Machine-learning estimates, not calculations

crystal	method	remark	work of separation [J/m²]
I41/amd Sn(100) on Pa-3 PdSb2(110)	estimated r2SCAN+rVV10	-	1.52
MoP (101̄1) (P6̄m2)/ThRh₃ (100) (Pm3̄m)	estimated r2SCAN+rVV10	-	4.51
P6/mmm NbAu2(11-20) on P31c Si3N4(10-10)	estimated r2SCAN+rVV10	this method failed a lab check: work of separation	2.5
Au (001) deposited on BaF₂ (110)	estimated r2SCAN+rVV10	this method failed a lab check: a work of adhesion's change between two substrates	0.41
Ag₂GeO₃ (010) (P2₁2₁2₁)/La₂O₃ (0001) (P3̄m1)	estimated r2SCAN+rVV10	-	1.28
P4/mmm TaRu(110) on P4/nbm BaAl2Te4(100)	estimated r2SCAN+rVV10	this method failed a lab check: work of separation	1.85
Pnma ZrPtGe(100) on R-3c LaAlO3(10-14)	estimated r2SCAN+rVV10	this method failed a lab check: work of separation	2.09
Zn (0001) (P6₃/mmc)/NiSi₂ (111) (Fm3̄m)	estimated r2SCAN+rVV10	-	1.63